Surrogate-model predictions

- P63/mmc Tb(0001) on Cmcm Hf3AlN(001): estimated r2SCAN+rVV10 work of separation 2.9 J m-2
- Cu3Au(111) deposited on B-terminated MoB2(0001): estimated r2SCAN+rVV10 (remark: this method has passed no lab check, and failed one on pairs that react) work of separation 2.92 J m-2